Estimates, from a fitted model

Columns: ML-estimated total thermal conductivity [W/(m K)]; ML-estimated melting temperature [K]
NaAlS2 3.18 1300
NdTe2S 25.0 1400
tetragonal PrNiSb2 (P4/nmm) 10.5 1600
BiPS3 0.97 840
CuClLaP2O7 2.56 1400
orthorhombic CuBiSF2 (Cmcm) 0.87 960
Li16.42Si3.3Te0.7 3.60 970
Yb3Fe5O12 5.2 1900
orthorhombic Na2MgV2H2O6 (Pnma) 3.01 1300
Sr(HO)2 8.1 1000
KSe 1.10 880
In2Zr2S7 1.21 1400
rhombohedral CrGeS3 (R-3) 3.59 1200
BaCaP2 1.89 1500
Ba0.98Eu0.02Pb3 8.9 1000
Ge2H6O 3.86 280
Na6Sn3Bi4Se15 0.56 910
V3C9S22 (P-3) 3.03 540
Na3Y3Be2F16 2.56 1000
monoclinic MoI4 (P2/c) 1.18 700
NdMgKSe3 1.46 1500
WNi2 43.1 1900
La4Si4V2Cu2O21 2.21 1700
SrSnO2 2.48 1400